Estimated by a model fitted to DFT

R-3m Y2C(0001) on I4/m Hf5Te4(110) was studied in estimated r2SCAN+rVV10, where its work of interfacial separation equals 1.6 J/m2.
Within estimated r2SCAN+rVV10, a film of hexagonal TiB₂(10-11) on cubic SrCl₂(110) (remark: this method failed a lab check: work of separation) is found to have a work of interfacial separation of 0.6 J/m2.
Within estimated r2SCAN+rVV10, a film of rhombohedral Ni₃C(10-14) on cubic TaC(100) is found to have a work of interfacial separation of 3.5 J/m2.
a film of cubic LaMg(111) on palmierite-type Ba₃V₂O₈(0001) was studied in estimated r2SCAN+rVV10 (remark: this method failed a lab check: work of separation), where its work of interfacial separation equals 1.3 J/m2.
a film of orthorhombic ZrSi(010) on hexagonal TiB₂(0001) was studied in estimated r2SCAN+rVV10, where its work of interfacial separation equals 4.9 J/m2.
Within estimated r2SCAN+rVV10, P63/mmc LaSeF(10-12) on Fm-3m PbS(100) is found to have a work of interfacial separation of 0.8 J/m2.
a film of tetragonal CdZnTe₂(001) [zincblende (100)] on orthorhombic CuSbS₂(001) was studied in estimated r2SCAN+rVV10, where its work of interfacial separation equals 0.5 J/m2.
Within estimated r2SCAN+rVV10, I4/mmm TaNi2(110) on Immm Nb3B4(001) is found to have a work of interfacial separation of 4.5 J/m2.
I4/mcm Hf2Ge(112) on R-3m RbHoSe2(10-14) was studied in estimated r2SCAN+rVV10 (remark: this method failed a lab check: work of separation), where its work of interfacial separation equals 1.3 J/m2.
Within estimated r2SCAN+rVV10, a film of cubic YMg(100) on monoclinic TaTe₂(20-1) is found to have a work of interfacial separation of 1.9 J/m2.
Within estimated r2SCAN+rVV10, a film of body-centered cubic W(111) on MgCu2-type YPt₂(100) is found to have a work of interfacial separation of 4 J/m2.
Within estimated r2SCAN+rVV10, a film of cubic YIr₂(100) on MgCu2-type YPt₂(100) is found to have a work of interfacial separation of 5 J/m2.
a film of cubic GaAs(110) on orthorhombic perovskite NdRhO₃(001) was studied in estimated r2SCAN+rVV10, where its work of interfacial separation equals 1.7 J/m2.
Within estimated r2SCAN+rVV10, Im-3m V(110) on R-3m KTbS2(10-11) (remark: this method failed a lab check: work of separation) is found to have a work of interfacial separation of 1.7 J/m2.
Within estimated r2SCAN+rVV10, a film of cubic BeS(110) on NaCl-type KH(110) is found to have a work of interfacial separation of 0.4 J/m2.
Within estimated r2SCAN+rVV10, P-6m2 LiPd(0001) on C2221 Y3TaO7(110) (remark: this method failed a lab check: work of separation) is found to have a work of interfacial separation of 1.4 J/m2.